Cs3Tb2YTe6 [C2/m]
functional: ML-r²SCAN+rVV10
distance to the next conduction band: 0.3 eV

LiGaF4 [C2/c, monoclinic]
functional: ML-r2SCAN meta-GGA
distance to the next conduction band: 2.5 eV

CsBr2F11 [I4/mcm]
functional: ML-r2SCAN meta-GGA
distance to the next conduction band: 0.0 eV

Ba2MgWN4 [Pmn21, orthorhombic]
functional: ML-r2SCAN meta-GGA
distance to the next conduction band: 0.2 eV

NaBaP [P-6m2]
functional: ML-r²SCAN+rVV10
distance to the next conduction band: 1.5 eV

La2Mo3O12 [Pbcn, orthorhombic]
functional: ML-r2SCAN meta-GGA
distance to the next conduction band: 0.0 eV

Zn3Cu2AuF14 [I-4, tetragonal]
functional: ML-r2SCAN meta-GGA
distance to the next conduction band: 1.0 eV

Na3HoU6SiO23 [C2/m]
functional: ML-r2SCAN meta-GGA
distance to the next conduction band: 0.0 eV

K6Rb9P5O15 [C2/c]
functional: ML-r2SCAN meta-GGA
distance to the next conduction band: 0.1 eV

KLuPo2 [P63/mmc, hexagonal]
functional: ML-r²SCAN+rVV10
distance to the next conduction band: 0.2 eV

Cs2NaCaF5 [Cmc21, orthorhombic]
functional: ML-r²SCAN+rVV10
distance to the next conduction band: 0.8 eV

SrSnP4O12 [C2/c, monoclinic]
functional: ML-r2SCAN meta-GGA
distance to the next conduction band: 0.0 eV

Tl2ZnB2O5 [P-1, triclinic]
functional: ML-r2SCAN meta-GGA
distance to the next conduction band: 0.4 eV

Pb2HfS4 [Cmmm, orthorhombic]
functional: ML-r2SCAN meta-GGA
distance to the next conduction band: 0.4 eV

Cs3PO3Se [R3c, rhombohedral]
functional: ML-r2SCAN meta-GGA
distance to the next conduction band: 0.5 eV

C15H12F4O [P-1, triclinic]
functional: ML-r²SCAN+rVV10
distance to the next conduction band: 0.1 eV

C19H14IN [P-1]
functional: ML-r²SCAN+rVV10
distance to the next conduction band: 0.1 eV

Na3ErV2O8 [P-3m1, trigonal]
functional: ML-r2SCAN meta-GGA
distance to the next conduction band: 0.0 eV

BaRe2O8 [P-3m1]
functional: ML-r²SCAN+rVV10
distance to the next conduction band: 0.0 eV

C16H16CdO10S [C2]
functional: ML-r²SCAN+rVV10
distance to the next conduction band: 0.1 eV

C2H6O6Ba [P212121, orthorhombic]
functional: ML-r²SCAN+rVV10
distance to the next conduction band: 0.0 eV

Sr4Ga2As7H8I3 [Pbcn, orthorhombic]
functional: ML-r2SCAN meta-GGA
distance to the next conduction band: 0.0 eV

Rb3Li2PbF9 [P-3m1]
functional: ML-r2SCAN meta-GGA
distance to the next conduction band: 4.7 eV

LiGaAs2Se6 [C2, monoclinic]
functional: ML-r²SCAN+rVV10
distance to the next conduction band: 0.7 eV

KLiSe2O6F2 [C2/m, monoclinic]
functional: ML-r²SCAN+rVV10
distance to the next conduction band: 1.0 eV

sodalite (Na4Al3Si3O12Cl)
functional: ML-r2SCAN meta-GGA
distance to the next conduction band: 1.9 eV

Pb2GeS4 [P21/c, monoclinic]
functional: ML-r²SCAN+rVV10
distance to the next conduction band: 0.0 eV

RbSb(NO3)Cl3 [P21/c, monoclinic]
functional: ML-r2SCAN meta-GGA
distance to the next conduction band: 0.0 eV

CsHfO2S [P-1]
functional: ML-r²SCAN+rVV10
distance to the next conduction band: 0.7 eV

K4Ga3Si3O12Br [P-43n, cubic]
functional: ML-r2SCAN meta-GGA
distance to the next conduction band: 1.5 eV

(Ge6H4O2)(Ge6I2F4) [P-1, triclinic]
functional: ML-r²SCAN+rVV10
distance to the next conduction band: 0.5 eV

C9H9ClCuN5 [P-1, triclinic]
functional: ML-r²SCAN+rVV10
distance to the next conduction band: 0.0 eV